Output of a DFT surrogate for materials that may not exist

formula, symmetry, system, theory, remark, result
Hf2Ni, I4/mcm, -, ML-r²SCAN, -, ρ(300 K) 98 μΩ-cm
"Ta2B on Si(001), with segregated N", -, -, ML-r²SCAN with HSE06 band edges, this method failed a lab check, electron injection barrier 0.39 eV
TaW30N48, P-31m, -, ML-r²SCAN, -, bulk modulus 308 GPa
In0.0625Al0.875Ga0.0625N/In0.1875Al0.5Ga0.3125N heterojunction on AlN(0001), -, -, ML-HSE06 + spin-orbit coupling, this method failed a lab check, CBM of In0.1875Al0.5Ga0.3125N relative to In0.0625Al0.875Ga0.0625N -0.96 eV
Al2HfS5, P63mc, -, ML-r²SCAN and r²SCAN+rVV10, -, static dielectric constant κ 12.6
cubic AlP(110) covered by bcc Li(100), -, -, ML-r²SCAN+rVV10, this method failed a lab check, interface separation energy 1.48 J m-2
Na3AsSe4, Pmn21, "neutral As vacancy, As-rich", ML-r²SCAN, -, formation energy E_f 2.41 eV
ZnNbO3Br, C2/m, "(001) surface, from the bulk band edges", ML-HSE, -, E_vac − E_VBM 7.97 eV
Mg5ZnO6(1 3 1) slab, C2/m, -, ML-r²SCAN, -, specific surface energy 1.05 J m-2
Sc4Nb3VO16, I41/a, "interstitial O, in the growth that favours it most", ML-r²SCAN with HSE06 band edges, further charges may be stable, midgap formation energy 2.69 eV
Zn2AlNbO6, R3, -, ML-HSE, -, predicted VBM–CBM gap 4.79 eV
amorphous Hf0.68Ta0.24Si0.08O2.12, -, -, ML-r²SCAN+rVV10, a learned potential made the glass, mass density 8.48 g cm⁻³
FeZrF7, P-1, -, ML-r²SCAN+U, without LO-TO splitting, highest-frequency Γ mode without LO–TO splitting 670 cm-1
FrPbF3, R3c, -, ML-r²SCAN+rVV10, -, me* 0.80 m₀
amorphous Al64La36 oxynitride with 42% N, -, -, ML-r²SCAN+rVV10, a learned potential made the glass, modulus of elasticity in tension 117 GPa
P solute in Mo at 450 K, -, -, ML-r²SCAN, -, GB segregation free energy -1.84 eV
"a-Al2O3 with a Cu3Sb overlayer, with 4.5 interfacial O atoms per nm²", -, -, ML-r²SCAN, a learned potential made the glass; this method failed a lab check, effective work function 5.29 eV
amorphous Al56Nb31Bi13 oxide, -, -, ML-r²SCAN, a learned potential made the glass, ε(0) 15.1
rock-salt MgO(100) covered by tetragonal BaMoO4(001), -, -, ML-r²SCAN+rVV10, this method failed a lab check, interface separation energy 0.63 J m-2
KTlGa2Si4O12(0 0 1) slab, C2/m, -, ML-r²SCAN+U, -, E_vac − E_VBM 5.65 eV
C9H14O6(1 0 1) slab, P21, from the bulk band edges, ML-r²SCAN, -, E_vac − E_VBM 6.49 eV
Mg8Zn2Ga3, Cmmm, -, ML-r²SCAN, -, predicted VBM–CBM gap 0.00 eV
Ag2AlO(BO3), P-3, "(10-11) slab, from the bulk band edges", ML-HSE, -, E_vac − E_VBM 6.91 eV
Ba2SrPd3O6(0 0 1) slab, Fmmm, from the bulk band edges, ML-HSE, -, E_vac − E_VBM 2.73 eV